These calculated values have been blurred a little, so none is exact

At the approximate HSE06 level, As on N's site next to C on N's site in wurtzite GaN (space group P63mc) shows a trap depth E_c − E_t (+/2+) of 3.17 eV. At the approximate HSE06 level, F on O's site next to Sr on Hf's site in HfZrO4 (space group Pc) (an ordered alloy) shows an association energy for neutral defects (positive if bound) of 4.39 eV. According to approximate HSE06, a nearest-neighbor C_O–F_O pair in ferroelectric orthorhombic HfO2 (remark: the host may rearrange around C_O–F_O(+5); C_O–F_O(+5) may not be converged) has a trap level E_t − E_v (4+/5+) of 3.16 eV. According to approximate HSE06, Ca on Al's site next to F on O's site in α-Al2O3 (space group R-3c) has an association energy for Ca_Al^{0} + F_O^{+} ⇌ (Ca_Al–F_O)^{+} (positive if bound) of 0.7 eV.